Crystal & Symmetry & Case & Theory & Remark & Result \\
\hline
C$_{8}$H$_{16}$N$_{2}$O$_{12}$Se$_{2}$V$_{2}$ & P$\bar{1}$ & - & ML-r2SCAN+rVV10 & - & hole mass 8.0 m_e \\
NbSnAs & P6$_{3}$/mmc & - & ML-r2SCAN meta-GGA & - & formation energy -0.27 eV/atom \\
SrGaTaO$_{5}$ & C2/c & potassium-on-strontium substitution & ML-r2SCAN with HSE06 band edges & further charges may be stable & transition level above valence band (0/-1) 1.11 eV \\
ZrNiBiPt$_{3}$ & I4mm & - & ML-HSE06 hybrid DFT & - & estimated band gap 0.00 eV \\
Ca$_{5}$Pt$_{2}$Ag$_{2}$ & Cmce & (100)-oriented surface & ML-RPBE & - & adsorption energy of CO by RPBE -0.70 eV \\
PtTe contact to ML ZrNCl & - & - & ML-r2SCAN+rVV10 with HSE06 band edges & this method failed a lab check & electron barrier 0.29 eV \\
C$_{6}$H$_{15}$NO$_{4}$ & C2 & 300 K & ML-r2SCAN meta-GGA & - & isotopically pure lattice thermal conductivity 1.69 W/(m K) \\
SnAl$_{4}$S$_{7}$ & Amm2 & - & ML-r2SCAN meta-GGA & - & static dielectric constant 10.7 \\